Values estimated by a neural network for real and hypothetical materials.

ML-r2SCAN with HSE06 band edges predicts that a Ba_Au center in Au3 Cd6 Ga4 Li1 S14 (P-1) (Δμ at the growth limit of lowest defect ΔHf) (remark: further charges may be stable) has a formation energy (EF = Eg/2) of 1.45 eV.
ML-r2SCAN+rVV10 with HSE06 band edges predicts that a Se_Mg center in Cd3 Mg1 Se4 (P-43m) (Δμ at the growth limit of lowest defect ΔHf) (remark: further charges may be stable) has a formation energy (EF = Eg/2) of 1.56 eV.
ML-r2SCAN with HSE06 band edges gives a Ga_Ge center in Na4GeO4 (sodium orthogermanate) (P-1) (Δμ at the growth limit of lowest defect ΔHf) (remark: further charges may be stable) a formation energy (EF = Eg/2) of 0.20 eV.
ML-r2SCAN+rVV10 with HSE06 band edges gives Ge vacancy in LiGeSbSe3 (P3m1) (in the growth that favours it most) (remark: further charges may be stable) a formation energy (EF = Eg/2) of -0.51 eV.
ML-r2SCAN with HSE06 band edges gives a Cl_O center in grossular garnet Ca3Al2Si3O12 (Δμ at the growth limit of lowest defect ΔHf) (remark: further charges may be stable) a formation energy (EF = Eg/2) of 2.47 eV.
ML-r2SCAN with HSE06 band edges gives a Nd_Ca center in CaS (calcium sulphide) (Fm-3m) (Δμ at the growth limit of lowest defect ΔHf) (remark: further charges may be stable) a formation energy (EF = Eg/2) of -0.94 eV.
an ML model of the study of a defect (r2SCAN, against HSE06's band edges) predicts that a B_i center in Bi1 Ga2 O6 Y1 (P-1) (remark: further charges may be stable) has an energy of formation of the defect with the Fermi energy at the gap centre, in the growth limit that favours it of 2.99 eV.
ML-r2SCAN with HSE06 band edges gives a Ti_Be center in Be1 Eu2 O6 Ti1 (P2_1/c) (Δμ at the growth limit of lowest defect ΔHf) (remark: further charges may be stable) a formation energy (EF = Eg/2) of -1.55 eV.
ML-r2SCAN with HSE06 band edges gives a Vac_Mg center in Ge1 La2 Mg1 O6 (P2_1/c) (Δμ at the growth limit of lowest defect ΔHf) (remark: further charges may be stable) a formation energy (EF = Eg/2) of -0.11 eV.
ML-r2SCAN with HSE06 band edges gives a Vac_Cr center in Al1 Cr1 Ga2 S6 (C2/c) (Δμ at the growth limit of lowest defect ΔHf) (remark: further charges may be stable) a formation energy (EF = Eg/2) of 2.35 eV.
an ML model of the study of a defect (r2SCAN, against HSE06's band edges) gives a Ti_Ta center in Cs3 Se4 Ta1 (P-43m) (remark: further charges may be stable) an energy of formation of the defect with the Fermi energy at the gap centre, in the growth limit that favours it of -0.02 eV.
an ML model of the study of a defect (r2SCAN, against HSE06's band edges) predicts that a Sb_Ge center in chalcopyrite magnesium germanium arsenide (remark: further charges may be stable) has an energy of formation of the defect with the Fermi energy at the gap centre, in the growth limit that favours it of 0.82 eV.